Approximate values from a learned model for known or invented materials (not calculations):

According to ML-r2SCAN, Sn4In2Zn2Sr3 in P-3m1, trigonal has a formation energy of -0.50 eV per atom.